Estimated by a model fitted to DFT

{"compound": "cubic LiF(100) with a cubic Rb2SnCl6(100) overlayer", "method": "surrogate r2SCAN+rVV10", "ideal work of separation (W_sep) [J/m²]": 0.2}
{"compound": "tetragonal AlGaAs2(100) [zincblende (110)] with a monoclinic Ga2O3(100) overlayer", "method": "surrogate r2SCAN+rVV10", "ideal work of separation (W_sep) [J/m²]": 0.6}